Surrogate-model predictions

V2FeGa [Ama2]; ML-r2SCAN; free-carrier plasma frequency: 2.1 eV
Y-doped Ag at 900 K; ML-r2SCAN; GB segregation free energy: -0.4 eV